Estimated by a model fitted to DFT

fcc Au(110)/rhombohedral B$_{6}$As(10-11) was studied in ML-estimated r2SCAN+rVV10 (remark: this method failed a lab check: work of separation), where its ideal work of separation equals 2.4 J/m^2.